Estimates for ideal, clean interfaces

cubic Nb<sub>3</sub>Al<sub>2</sub>C(100) on a cubic HfN(100) substrate by estimated r2SCAN+rVV10 -> interface separation energy 3.43 J/m²
tetragonal InGaSb<sub>2</sub>(100) [zincblende (110)] on a cubic CsHgF<sub>3</sub>(100) substrate by estimated r2SCAN+rVV10 -> interface separation energy 1.1 J/m²
I4/mcm CuAl2(110) on I4/mmm TiAl3(101) by estimated r2SCAN+rVV10 -> interface separation energy 2.91 J/m²
orthorhombic PdSi(011) on an orthorhombic IrGe(011) substrate by estimated r2SCAN+rVV10 -> interface separation energy 3.5 J/m²
orthorhombic P<sub>2</sub>O<sub>5</sub>(100) on an orthorhombic Al<sub>2</sub>TiO<sub>5</sub>(010) substrate by estimated r2SCAN+rVV10 -> interface separation energy 0.27 J/m²
tetragonal Mn<sub>2</sub>Au(001) on a B2 HoMg(100) substrate by estimated r2SCAN+rVV10 -> interface separation energy 2.78 J/m²
rhombohedral Bi(0001) on an orthorhombic ZrGe<sub>2</sub>(010) substrate by estimated r2SCAN+rVV10 -> interface separation energy 1.04 J/m²
orthorhombic Sr<sub>2</sub>PdO<sub>3</sub>(001) on a cubic Li<sub>3</sub>Sb(111) substrate by estimated r2SCAN+rVV10 -> interface separation energy 1.34 J/m²
hexagonal CdSe(0001)A on a corundum-type Mg<sub>4</sub>Nb<sub>2</sub>O<sub>9</sub>(0001) substrate by estimated r2SCAN+rVV10 -> interface separation energy 0.63 J/m²
R-3m PtCoO2(01-12) on P63/mmc YCuO2(11-20) by estimated r2SCAN+rVV10 (remark: this method failed a lab check: work of separation) -> interface separation energy 1.55 J/m²
hexagonal WC(10-11) on a tetragonal YSi<sub>2</sub>(103) substrate by estimated r2SCAN+rVV10 -> interface separation energy 3.33 J/m²
hexagonal Tb(10-10) on a cubic ThN(100) substrate by estimated r2SCAN+rVV10 -> interface separation energy 2.08 J/m²